At the ML-r2SCAN+rVV10 with HSE06 band edges level, FeAs2(101) with an Al(111) overlayer (remark: this method failed a lab check) shows an electron barrier of 0.71 eV. At the ML-HSE06 + spin-orbit coupling level, the InP–Cd0.1875Mg0.8125Se heterointerface on In0.9375Ga0.0625P(001) (remark: this method failed a lab check) shows an electron barrier from the first layer into the second of 0.52 eV. According to ML-r2SCAN+U, Co3Cu2NiMo6O24 in P-43m, #215 (remark: without LO-TO splitting) has a highest zone-center phonon frequency of 959 cm-1. At the ML-HSE06 hybrid DFT level, a nitrogen-on-indium antisite defect (N_In) in GaIn3N4 in Pm, #6 (remark: further charges may be stable) shows a transition level above valence band (+1/0) of 1.00 eV. According to ML-r2SCAN+rVV10, KRbI2 in P4cc, #103 has a mean electron effective mass of 0.35 m_e. At the ML-r2SCAN and r2SCAN+rVV10 level, CrMo3As2S6 in P-6m2, #187 shows an electronic permittivity of 15.5. At the ML-r2SCAN+U, with HSE06's ε∞ level, SiCr2O4 in Fd-3m, #227 shows a static dielectric constant of 9.3. According to ML-RPBE, the (10-14) surface of Pd8ZnSb2 in R-3c, #167 has an adsorption energy of N by RPBE of 1.33 eV. According to ML-r2SCAN+rVV10, a neutral S vacancy in ScPaS4 in R-3m (S-rich) has a formation energy of 3.11 eV. According to ML-r2SCAN+rVV10 with HSE06 band edges, CdCN2(01-12)/TiO2(101) [P4_2/mnm] has a valence offset (film less substrate) of 0.86 eV. According to ML-r2SCAN meta-GGA, Ni and In on each other's sites in Sm2Ni2In in Cmmm (charge: 0) has an energy to exchange two nearby atoms of 1.67 eV. At the ML-r2SCAN meta-GGA level, TaMn3V3Fe3O16 in P2_1, #4 shows a bulk modulus of 158 GPa.